ML estimates for materials that may not exist (not first-principles results).

| compound | functional | remark | n-type barrier height [eV] |
|---|---|---|---|
| PtSe₂(0001)/monoclinic Ga₂O₃(100) interface | ML-r2SCAN+rVV10 with HSE06 band edges | this method failed a lab check | 1.12 |
| P6/mmm VB2(10-11) on R-3 Zn2SiO4(21-31), fit 3 | ML-r2SCAN+rVV10 with HSE06 band edges | this method failed a lab check | 1.48 |
| Fm-3m Ag(100) on F-43m ScPtSb(110) | ML-r2SCAN+rVV10 with HSE06 band edges | this method failed a lab check | 0.88 |
| I41/amd Sn(100) on I-42d CuBSe2(103) | ML-r2SCAN+rVV10 with HSE06 band edges | this method failed a lab check | 1.59 |
| Cu(111)/cubic SrZrO₃(100) interface | ML-r2SCAN+rVV10 with HSE06 band edges | this method failed a lab check | 1.82 |
| MgAu(100)/Cs₂SnCl₆(111) interface | ML-r2SCAN+rVV10 with HSE06 band edges | this method failed a lab check | 0.13 |
| NdS(100)/NiBr₂(0001) interface | ML-r2SCAN+rVV10 with HSE06 band edges | this method failed a lab check; 4f levels left out | 1.02 |
| LaMg₂(111)/B₆O(101̄1) interface, fit 2 | ML-r2SCAN+rVV10 with HSE06 band edges | this method failed a lab check | 0.94 |
| Fe(110)/SnO₂(100) interface | ML-r2SCAN+rVV10 with HSE06 band edges | this method failed a lab check | -0.36 |
| Cr₂AlC(0001)/AgSbF₆(110) interface | ML-r2SCAN+rVV10 with HSE06 band edges | this method failed a lab check | 0.47 |
| ScAl₃(110)/SrO(100) interface | ML-r2SCAN+rVV10 with HSE06 band edges | this method failed a lab check | 0.65 |
| Pt(100)/Cs₂TeCl₆(100) interface | ML-r2SCAN+rVV10 with HSE06 band edges | this method failed a lab check | 1.42 |
| NbPd₃(001)/Te(101̄0) interface | ML-r2SCAN+rVV10 with HSE06 band edges | this method failed a lab check | 0.25 |
| Pm-3m TiIr3(110) on Cmc21 Al4CO4(010) | ML-r2SCAN+rVV10 with HSE06 band edges | this method failed a lab check | 2.06 |
| CuS(0001)/BaAl₂O₄(0001) interface | ML-r2SCAN+rVV10 with HSE06 band edges | this method failed a lab check | 2.28 |
| P63/mmc Ru2B3(10-10) on Fm-3m MnSe(100) | ML-r2SCAN+rVV10 with HSE06 band edges | this method failed a lab check | 1.42 |
| Im-3m W(110) on P-62m CaAgP(10-10) | ML-r2SCAN+rVV10 with HSE06 band edges | this method failed a lab check | -0.14 |
| YSb(100)/InSb(110) interface | ML-r2SCAN+rVV10 with HSE06 band edges | this method failed a lab check | -0.12 |
| WSi₂(001)/Si₂N₂O(110) interface | ML-r2SCAN+rVV10 with HSE06 band edges | this method failed a lab check | 3.58 |
| Pm-3m CoGa(110) on F-43m BN(111)B | ML-r2SCAN+rVV10 with HSE06 band edges | this method failed a lab check | 4.05 |
| W₅Si₃(101)/GaSe(0001) [P6₃/mmc] interface, fit 2 | ML-r2SCAN+rVV10 with HSE06 band edges | this method failed a lab check | 0.62 |
| δ-NbN(100)/BiI₃(011̄2) interface | ML-r2SCAN+rVV10 with HSE06 band edges | this method failed a lab check | 0.16 |
| PdHg(101)/LiF(100) interface | ML-r2SCAN+rVV10 with HSE06 band edges | this method failed a lab check | 5.58 |
| Ni₂Si(100)/HfS₂(0001) interface | ML-r2SCAN+rVV10 with HSE06 band edges | this method failed a lab check | 0.25 |